Properties predicted by machine learning for known or invented materials (not calculations).

## ILa4O4Sb [C2/m], (310) face
ML-r2SCAN results
surface energy: 0.6 J/m²